Estimated by a model fitted to DFT

| formula | functional | remark | W_sep [J/m²] |
|---|---|---|---|
| Pnma PdGe(011)/Pbcn MgNb2O6(100) stack | ML-predicted r²SCAN+rVV10 | this method failed a lab check: work of separation | 1.02 |
| P6/mmm YB2(11-20)/Pm-3m Ba3SnO(110) stack | ML-predicted r²SCAN+rVV10 | - | 1.22 |
| P63/mmc Pt2B(0001) on F-43m ScAuSn(110) | ML-predicted r²SCAN+rVV10 | this method failed a lab check: work of separation | 3.31 |
| Cmcm YGe(111) on Fm-3m HoN(100) | ML-predicted r²SCAN+rVV10 | this method failed a lab check: work of separation | 1.34 |
| P63/mmc Cd(0001)/P63/mmc Lu(10-11) stack | ML-predicted r²SCAN+rVV10 | - | 2.1 |
| AgMg(110) coating on Co-ended CoSi(111) | ML-predicted r²SCAN+rVV10 | this method has passed no lab check, and failed one on pairs that react | 2.27 |
| Pnma YCuS2(001)/C2/c ZrMo2O8(20-1) stack | ML-predicted r²SCAN+rVV10 | - | 0.39 |
| I-42m V3S(101)/Im-3m Nb(111) stack | ML-predicted r²SCAN+rVV10 | - | 3.94 |
| P21212 Pd7Se4(100)/Pmc21 AlGaN2(100) [wurtzite (11-20)] stack | ML-predicted r²SCAN+rVV10 | this method failed a lab check: work of separation | 1.7 |
| Im-3m Li(110)/P-6m2 TaN(10-11) stack | ML-predicted r²SCAN+rVV10 | - | 2.09 |
| Fd-3m LaNi2(111)/C2/c Pd5B2(201) stack | ML-predicted r²SCAN+rVV10 | - | 3.14 |
| Fm-3m NaF(100)/Fm-3m RaF2(111) stack | ML-predicted r²SCAN+rVV10 | - | 0.69 |
| I41/amd MoB(001)/P4/nmm LaOBr(001) stack | ML-predicted r²SCAN+rVV10 | this method failed a lab check: work of separation | 0.35 |
| Pm-3m Sc3InN(110) on Im-3m Na(110) | ML-predicted r²SCAN+rVV10 | - | 0.87 |
| P-1 Bi4O7(010)/Fm-3m CdF2(111) stack | ML-predicted r²SCAN+rVV10 | - | 0.52 |
| I4/mcm Zr2Ni(110) on Pnnm CrB4(001) | ML-predicted r²SCAN+rVV10 | - | 5.13 |
| P4/nmm ThOS(001)/P4/nmm SnO(001) stack | ML-predicted r²SCAN+rVV10 | - | 0.68 |
| Fm-3m ThN(100)/I4/mcm Mo5Ge3(110) stack | ML-predicted r²SCAN+rVV10 | - | 2.54 |
| Pm-3m Pd3Sn(100)/I-42d CuInSe2(101) stack | ML-predicted r²SCAN+rVV10 | this method failed a lab check: work of separation | 1.89 |
| R3m NiS(11-20)/Fm-3m InTe(111) stack | ML-predicted r²SCAN+rVV10 | - | 1.07 |
| P4/mmm CoPt(100) on Fddd InOF(100) | ML-predicted r²SCAN+rVV10 | this method failed a lab check: work of separation | 1.61 |
| Cmcm SnSe(010)/Pm-3m PbTiO3(100) stack | ML-predicted r²SCAN+rVV10 | - | 0.51 |
| Fm-3m ScSe(100)/I4/mmm NbPd3(001) stack | ML-predicted r²SCAN+rVV10 | - | 2.61 |
| Fm-3m TiN(100)/Fm-3m Co2FeAl(100) stack | ML-predicted r²SCAN+rVV10 | - | 2.71 |